Calculated results with some random noise added

formula & symmetry & case & functional & remark & result \\
\hline
zinc-blende AlAs & F-43m & interstitial H next to interstitial H & approximate HSE & at or just beyond a band edge in HSE06 & trap level E$_t$ − E$_v$ (0/-2) 1.89 eV \\
monoclinic ZrO2 & P21/c & Ca on Zr's site next to a vacancy of O & approximate HSE & - & association energy for Ca$_{\mathrm{Zr}}^{-2}$ + V$_{\mathrm{O}}^{+2}$ -> (Ca$_{\mathrm{Zr}}$-V$_{\mathrm{O}}$)$^{0}$ (positive = bound) 1.14 eV \\
beta-gallium sesquioxide & C2/m, #12 & Cl$_{\mathrm{O}}$–Ge$_{\mathrm{Ga}}$ & approximate HSE & - & association energy for Cl$_{\mathrm{O}}^{+1}$ + Ge$_{\mathrm{Ga}}^{+1}$ -> (Cl$_{\mathrm{O}}$-Ge$_{\mathrm{Ga}}$)$^{+2}$ (positive = bound) -1.04 eV \\
zircon (ZrSiO$_4$) & - & point defect Al$_{\mathrm{Si}}$ & approximate HSE & - & acceptor ionization energy (0/-1) 0.59 eV \\
rutile SnO2 & P42/mnm & Zn on Sn's site next to Zn on Sn's site & approximate HSE & the host may rearrange around Zn_Sn–Zn_Sn(0) & association energy for Zn$_{\mathrm{Sn}}^{0}$ + Zn$_{\mathrm{Sn}}^{0}$ -> (Zn$_{\mathrm{Sn}}$-Zn$_{\mathrm{Sn}}$)$^{0}$ (positive = bound) 2.15 eV \\
Cu2O & Pn-3m & Cl on O's site next to Na on Cu's site & approximate HSE & - & association energy for Cl$_{\mathrm{O}}^{+1}$ + Na$_{\mathrm{Cu}}^{0}$ -> (Cl$_{\mathrm{O}}$-Na$_{\mathrm{Cu}}$)$^{+1}$ (positive = bound) -0.06 eV \\
bixbyite diindium trioxide & Ia$\bar{3}$, #206 & Ge$_{\mathrm{In}}$–N$_{\mathrm{O}}$ & approximate HSE & - & association energy for Ge$_{\mathrm{In}}^{+1}$ + N$_{\mathrm{O}}^{+2}$ -> (Ge$_{\mathrm{In}}$-N$_{\mathrm{O}}$)$^{+3}$ (positive = bound) 0.33 eV \\
alpha-Al2O3 & R-3c & La on Al's site next to interstitial Cu & approximate HSE & La_Al–Cu_i(+2) is lower with its parts further apart & trap level E$_t$ − E$_v$ (+3/+2) 1.02 eV \\
α-quartz silicon(IV) oxide & - & C$_{\mathrm{O}}$–Ga$_{\mathrm{Si}}$ & approximate HSE & C_O–Ga_Si(+3) can rearrange into a lower defect; C_O–Ga_Si(+3) may not be converged; C_O–Ga_Si can rearrange into a lower defect; the host may rearrange around C_O–Ga_Si(+3) & association energy for C$_{\mathrm{O}}^{+2}$ + Ga$_{\mathrm{Si}}^{+1}$ -> (C$_{\mathrm{O}}$-Ga$_{\mathrm{Si}}$)$^{+3}$ (positive = bound) 6.45 eV \\
zinc-blende boron nitride & - & interstitial hydrogen (H$_{\mathrm{i}}$) diffusion, singly positive & approximate r²SCAN & - & three-dimensional migration energy 0.66 eV \\
Nb & Im-3m & Si migration by the vacancy mechanism, bcc, on Nb's site, paired with a vacancy of Nb & approximate r²SCAN & - & three-dimensional migration energy 0.62 eV \\
zinc-blende CdTe & F-43m & As on Te's site next to As on Te's site & approximate HSE & a lower state of As_Te–As_Te(-1) may be missing & association energy for As$_{\mathrm{Te}}^{-1}$ + As$_{\mathrm{Te}}^{0}$ -> (As$_{\mathrm{Te}}$-As$_{\mathrm{Te}}$)$^{-1}$ (positive = bound) 0.24 eV \\